Properties predicted by machine learning for real and hypothetical materials (not first-principles results).

## Os3GaAlGe3 (P-4, no. 81), Os vacancy, in the growth environment that most promotes this defect
ML-r2SCAN with HSE06 band edges results
remark: further charges may be stable
formation energy with the Fermi level at midgap: 1.16 eV

## ZrSeBr (Pmmn, no. 59)
ML-r2SCAN+rVV10 results
ΔE_f: -1.60 eV/atom

## TaNi3 on diamond(111)
ML-DFT (r2SCAN) results
energy per unit interface area: 3.45 J/m²

## Y5Ge3 on GaSb(110)
ML-r2SCAN with HSE06 band edges results
remark: this method failed a lab check
n-SBH: 0.24 eV